Properties predicted by machine learning.

ML-r2SCAN+rVV10 run on Sn-W-In-O glass (cation ratio Sn:W:In = 49:29:22) (remark: a learned potential made the glass) finished: energy of formation ΔEf = -1.9 eV atom⁻¹
ML-r2SCAN+rVV10 run on Hf-Ge-Bi-Si-O glass (cation ratio Hf:Ge:Bi:Si = 33:32:25:10) (remark: a learned potential made the glass) finished: energy of formation ΔEf = -2.5 eV atom⁻¹
ML-r2SCAN+rVV10 run on germanium-selenium-sulfur glass (15 at.% Ge, 68 at.% Se and 17 at.% S) (remark: a learned potential made the glass) finished: energy of formation ΔEf = 0.0 eV atom⁻¹
ML-r2SCAN+rVV10 run on amorphous Si57Ca20Mg12B11 oxynitride with 28% N (remark: a learned potential made the glass) finished: energy of formation ΔEf = -2.5 eV atom⁻¹